compound, symmetry, system, theory, energy cost of swapping two nearby atoms [eV]
orthorhombic NiP, Pnma, "Ni/P site exchange, charge: 0", ML-r²SCAN, 3.01
Sc2MgS4 thiospinel, -, "Mg/Sc site exchange, charge: 0", ML-r2SCAN+rVV10, 0.88
MgZnS2, P3m1, "Mg and Zn on each other's sites, charge: 0", ML-r²SCAN, -0.11
NaLiH2C4, Pbcm, "H and Na on each other's sites, charge: 0", ML-r²SCAN, 2.61